ML-hybrid DFT (HSE06) predicts that a Mg<sub>Li</sub> center in Li<sub>2</sub>CN<sub>2</sub> in I4/mmm, no. 139 (remark: further charges may be stable) has a (+1/0) charge transition level above the VBM of 4.17 eV. ML-DFT (r2SCAN) gives Zn<sub>8</sub>RhGe<sub>8</sub>Si<sub>7</sub>P<sub>24</sub> in Cm, no. 8 an incompressibility of 88 GPa.